Approximate values: calculated results with some random noise added.

The approximate r²SCAN+rVV10 with HSE06 band edges prediction for the electron barrier from the lower sheet into the upper of WTeSe on PtS2 is about 0.10 eV.
For MoSeTe on CdI2, the approximate r²SCAN+rVV10 with HSE06 band edges electron barrier from the lower sheet into the upper is about 0.12 eV.
For the electron barrier from the lower sheet into the upper of 1L-W0.75Mo0.25Te2/1L-SnS, approximate r²SCAN+rVV10 with HSE06 band edges yields -0.73 eV.
The electron barrier from the lower sheet into the upper for 1L-PtSeTe/1L-WS2, according to approximate r²SCAN+rVV10 with HSE06 band edges, is about -0.14 eV.
For 1L-PdSe2/1L-In2Se3-oct, the electron barrier from the lower sheet into the upper expected from approximate r²SCAN+rVV10 with HSE06 band edges is 1.30 eV.
Next is 1L-SnSe2/1L-HfS3, where approximate r²SCAN+rVV10 with HSE06 band edges puts the electron barrier from the lower sheet into the upper at about -0.74 eV.
Approximate r²SCAN+rVV10 with HSE06 band edges | 1L-arsenene/1L-SnSe2 | electron barrier from the lower sheet into the upper | 1.65 eV
The value we adopt for the approximate r²SCAN+rVV10 with HSE06 band edges electron barrier from the lower sheet into the upper of 1L-PtS2/1L-WS2 is about -0.97 eV.
Question: For 1L-Mg(OH)2/1L-SnS, what is the electron barrier from the lower sheet into the upper in approximate r²SCAN+rVV10 with HSE06 band edges? Answer: about 1.64 eV.
Evaluating the electron barrier from the lower sheet into the upper for 1L-Bi2Te2Se/1L-GaTe with approximate r²SCAN+rVV10 with HSE06 band edges gives -1.31 eV.
